Estimates, from a fitted model

# ML-estimated band gap [eV]; ML-estimated volume per atom [Å³/atom]
Ho2S2.85O0.15 = 2.7 22
Cs2Sn0.96In0.04I5.93 = 1.2 44
Sr10Ir16B6O51 = 0.54 12.2
BaLi2SiSe4 = 3.2 25
Ta2CsRbSe8 = 1.5 31
Ni0.96Pt0.04TiO3 = 2.5 10.1
CaLiCO3F = 7.1 12.1
Br6Cs2Ru = 1.5 34
Y2EuS4 = 1.9 24
Cs2Mn3Se3.89S0.11 = 2.3 30
SnCdK2S4 = 2.8 26
Ba3BiSe4Cl0.7Br0.3 = 1.8 32
CaDy2Cu1.9Mg0.1O6 = 1.7 12.1
Cd0.01In0.98S0.02As0.99 = 0.52 28
AgDySe2 = 1.8 25
LaN6 = 4.3 14.6